Estimated by a model fitted to DFT

With ML-r2SCAN+rVV10, we obtain for Fd-3m ScNi2(110) on P42/mnm MgSb2O6(100) (remark: this method failed a lab check: work of separation) a work of separation of 4 J/m².
Calculations on I4/mmm MoSi2 (101) with a P4/mmm Ba2Nb5O9 (001) overlayer with ML-r2SCAN+rVV10 yield a work of separation of 1.6 J/m².
Calculations on P4/mmm Ba2Nb5O9 (001) with a Pm-3m Sc3InN (100) overlayer with ML-r2SCAN+rVV10 yield a work of separation of 2 J/m².
With ML-r2SCAN+rVV10, we obtain for I4/mcm W5Si3 (110) with a Fm-3m Pd (111) overlayer a work of separation of 4.9 J/m².
Calculations on Tl (0001) on a ZrO2 (101) (tetragonal zirconia type) substrate with ML-r2SCAN+rVV10 (remark: this method failed a lab check: a work of adhesion's change between two substrates) yield a work of separation of 0.5 J/m².
Calculations on Pm-3m ThTe (110) with an Aem2 Ta3S2 (010) overlayer with ML-r2SCAN+rVV10 yield a work of separation of 1.3 J/m².